We used a machine-learned model to estimate what the named method would give for every value below; these are not calculations or measurements. Some random noise has been added.

With exchange and correlation described by ML-estimated HSE06, the trap binding energy (last interstitial only, all species neutral, positive if trapped) for the defect in silicon made by adding a single W interstitial to a vacancy with two Ge on neighbouring lattice sites is about 3.43 eV.
With ML-estimated HSE06, the binding energy (cost of moving the two defects far apart, all species neutral) for Se on a host lattice site directly beside the Au_i defect in Ge is 1.20 eV.
Here the binding energy (energy released when two neutral defects form a neutral pair) for a pair of adjacent defects in germanium comprising In occupying one Ge site and the P-on-Ge substitution is given by ML-estimated HSE06 as 2.0 eV.
We report the ML-estimated HSE06 incremental interstitial binding energy for the PV cluster in silicon with one H atom in an interstitial position attached (remark: all defects neutral) as 2.75 eV.
With ML-estimated HSE06, the total binding energy (neutral cluster relative to all its separate neutral parts, positive if bound) for the vacancy-centred B2AsV cluster in silicon is 3.2 eV.
For the total neutral-cluster binding energy for a vacancy whose nearest neighbours include two As and one Ge in Si (Fd-3m), the ML-estimated HSE06 value is 4.1 eV.
If ML-estimated HSE06 is used for a vacancy decorated with two As and two Bi on adjacent substitutional sites in germanium, the resulting total association energy (energy released when the vacancy and all dopants come together, all species neutral) is 5.9 eV.
In ML-estimated HSE06, the binding energy (separated minus paired, all defects neutral) associated with silicon with a single vacancy sitting right next to Be at a site normally held by Si is 1.5 eV.
The ML-estimated HSE06 data give the pair binding strength (energy by which the neutral pair lies below its separate neutral constituents) for the Sc-on-Si substitution immediately neighbouring the Cu_Si substitutional defect in SiGe, ordered as zinc blende (the real alloy is random) as 1.0 eV.
Within the ML-estimated HSE06 approximation, the interstitial-to-cluster binding energy for a single C interstitial attached to the vacancy-dopant cluster Zn4V in germanium (remark: all defects neutral) takes the value 2.45 eV.
For a system consisting of W occupying one Ge site next to one Ag atom in an interstitial position in Ge, the ML-estimated HSE06 neutral-pair binding energy is 1.3 eV.
